Approximate values from a learned model for real and hypothetical materials:

Within ML-r2SCAN+rVV10, non-crystalline Mg$_{0.86}$Li$_{0.14}$O$_{0.93}$ (remark: a learned potential made the glass) is found to have a density (d) of 2.82 g cm⁻³.

Within ML-DFT (r2SCAN), a-Fe$_{0.74}$Al$_{0.12}$Si$_{0.14}$ (remark: a learned potential made the glass) is found to have a density (d) of 6.64 g cm⁻³.

non-crystalline BInO$_x$N$_y$ (B:In = 61:39, O:N = 67:33) was studied in ML-r2SCAN+rVV10 (remark: a learned potential made the glass), where its density (d) equals 4.43 g cm⁻³.

Within ML-r2SCAN+rVV10, non-crystalline Zr$_{0.58}$Al$_{0.27}$Si$_{0.15}$O$_{1.865}$ (remark: a learned potential made the glass) is found to have a density (d) of 4.49 g cm⁻³.

non-crystalline Mg$_{0.78}$Si$_{0.22}$O$_{1.22}$ was studied in ML-r2SCAN+rVV10 (remark: a learned potential made the glass), where its density (d) equals 2.92 g cm⁻³.

Within ML-r2SCAN+rVV10, non-crystalline Al$_{0.87}$Hf$_{0.13}$O$_{1.565}$ (remark: a learned potential made the glass) is found to have a density (d) of 4.27 g cm⁻³.

Within ML-r2SCAN+rVV10, amorphous Ta52Ni48 oxide (remark: a learned potential made the glass) is found to have a density (d) of 7.30 g cm⁻³.

non-crystalline Sn$_{0.1}$Ge$_{0.24}$Se$_{0.66}$ was studied in ML-r2SCAN+rVV10 (remark: a learned potential made the glass), where its density (d) equals 4.43 g cm⁻³.